Approximate values: calculated results with some random noise added.

Based on approximate r2SCAN+rVV10, the work of separation (WoS) for orthorhombic AlInN2 (100) [wurtzite (11-20)] with a cubic AgBr (110) overlayer is estimated at 1.5 J m-2.
At the approximate r2SCAN+rVV10 level, the work of separation (WoS) for hexagonal NiSb (10-10) with a cubic ScAl3 (111) overlayer is about 1.93 J m-2.
Next is monoclinic HfO2 (11-1) with a monoclinic TaSb2 (001) overlayer (remark: this method failed a lab check: work of separation), where approximate r2SCAN+rVV10 puts the work of separation (WoS) at about 1.68 J m-2.
Our approximate r2SCAN+rVV10 estimate of the work of separation (WoS) for Pa-3 PtP2(110) on Pnnm PtO2(100) is about 3.2 J m-2.
For eulytite-type Bi4Ge3O12 (110) with a hexagonal Ti5Si3 (10-10) overlayer (remark: this method failed a lab check: work of separation), the work of separation (WoS) expected from approximate r2SCAN+rVV10 is 3.57 J m-2.
At the approximate r2SCAN+rVV10 level, the work of separation (WoS) for Pm-3n V3Sb(100) on I4/mmm TaNi2(001) is 4.38 J m-2.
Within approximate r2SCAN+rVV10, the work of separation (WoS) for hexagonal AgCoO2 (0001) with a hexagonal Ti5Si3 (10-10) overlayer (remark: this method failed a lab check: work of separation) comes to 2.8 J m-2.
[approximate r2SCAN+rVV10] The interfacial cleavage energy for Ta (110) on a rutile-type MgF2 (100) substrate (remark: this method failed a lab check: a work of adhesion's change between two substrates) is about 0.39 J m-2.
The table lists the approximate r2SCAN+rVV10 work of separation (WoS) for zircon-type HfSiO4 (100) with a rhombohedral Y2C (0001) overlayer (remark: this method failed a lab check: work of separation) as about 1.38 J m-2.
System: cubic BAs (110) with a L21 Co2MnAl (110) overlayer (remark: this method failed a lab check: work of separation); functional: approximate r2SCAN+rVV10; work of separation (WoS): 2.93 J m-2.
